Machine-learning estimates for materials that may not exist (not first-principles results):

Calculations on N vacancy in C5H4N4S in Ibam with ML-r²SCAN with HSE06 band edges (remark: further charges may be stable) yield a trap level E_t − E_v (+/0) of 0.86 eV.